Surrogate-model predictions

| crystal | theory | remark | work of separation [J/m2] |
|---|---|---|---|
| C2/m Ta2Te3(20-1) on F-43m BeS(100) | estimated r2SCAN+rVV10 | this method failed a lab check: work of separation | 0.33 |
| Fm-3m LaS(100) on Fm-3m HoTe(100) | estimated r2SCAN+rVV10 | - | 1.31 |